These calculated values have been blurred a little, so none is exact.

In the approximate HSE06 hybrid DFT description of the InAs/GaSb(001) heterostructure with an interfacial Sb atom replaced by P (1.33×10¹⁴/cm²), the change in the band discontinuities ΔE_v and ΔE_c (InAs minus GaSb) is 0.03 eV.
The approximate r²SCAN (VASP, relaxed, spin orbit: False) electron barrier height shift for In for Si in plane 4 (site 1, with 4 Si as neighbours) at a contact of amorphous Pt0.50Si0.50 on Si, sample 4 is about 0.2 eV.
Density functional theory with approximate HSE06 hybrid DFT puts the pairing energy (> 0 is attractive) for neutral defects for F replacing O paired with Hf replacing La in hexagonal La2O3 (remark: a level of F_O(0) may be missing; a level of Hf_La(0) may be missing) at about 0.34 eV.
Next is the F interstitial at the interface between Ge and the Si(111) substrate (1.95×10¹⁴/cm²) (remark: another sort of site lies lower), where approximate HSE06 hybrid DFT puts the E(impurity in Ge) − E(impurity in Si) at about 0.23 eV.
The predicted ε(+/0) − E_v for S replacing O paired with Zr replacing Si in alpha-quartz SiO2 (P3_221), using approximate PBE0, is about 2.71 eV.
When C on O's site next to C on O's site in bixbyite In2O3 (Ia-3) (remark: C_O–C_O(+6) may not be converged; a level of C_O–C_O may be missing) is treated with approximate HSE06 hybrid DFT, the metastable E_c − ε(6+/5+) is 1.16 eV.
Approximate r²SCAN+rVV10 with HSE06 band edges puts the CBO (PbI2 relative to In2Se3-up) for monolayer PbI2 stacked on monolayer In2Se3-up at about 0.5 eV.
The entry for substitutional C paired with substitutional Ga in diamond-cubic Ge records the approximate HSE06 hybrid DFT pairing energy (> 0 is attractive) for neutral defects as about 0.34 eV.
The approximate r2SCAN meta-GGA number for the highest saddle-point energy for solute jumps of Ta-vacancy-assisted migration of Ta-site vanadium in bcc Ta (Im-3m) is about 0.5 eV.
Within approximate r2SCAN meta-GGA, the bulk-to-interface segregation energy ΔE_seg (InP bulk reference) for Ge substituting for Al or In at the In0.5Al0.5As/InP(001) interface (0.72×10¹⁴/cm²) comes to about -0.06 eV.
Note that the approximate r2SCAN meta-GGA ε(0/−) − E_v for Li replacing Al paired with a missing N atom in wurtzite AlN is 1.55 eV.
Entry for F replacing O paired with a missing O atom in quartz-type GeO2: approximate HSE06 hybrid DFT metastable ε(+/0) − E_v = 4.15 eV.
